TlSn2Se3 (Immm), (001) surface by ML-r2SCAN+rVV10 → surface energy 0.3 J/m2